Machine-learning estimates, not calculations

P42/mnm MgF2(100) on Pnma GeSe(100) | estimated r2SCAN+rVV10 | ideal work of separation (W_sep) 0.2 J/m^2